Estimates, from a fitted model

# ML-estimated band-gap energy [electron volts]; ML-estimated melting point T_m [K]; ML-estimated volume per atom [Å³]; ML-estimated bulk modulus K [GPa]; ML-estimated Young's modulus [gigapascals]
sodium trithiocarbonate [C2/c, #15] 3.51, 695, 21.5, 19, 22.7
cerium oxyfluoride 3.10, 2379, 15.42, 120, 143
In₀.₉₈Nb₀.₀₂Sb₂Se₄Br 1.35, 854, 27.6, 28, 33.9
NaBiPbSe₃ 0.59, 1008, 27.6, 38, 48.5
Cu₂ZnSn₀.₆₉Ge₀.₃₁S₄ 1.63, 1272, 19.60, 74, 81
NdCd₃P₃ 0.81, 1307, 23.5, 62, 85
BaMgF₃.₆Cl₀.₄ 8.51, 1259, 15.31, 63, 80
Cs₂AgBi₀.₄Sb₀.₆Br₆ 2.14, 808, 36.0, 23, 23.1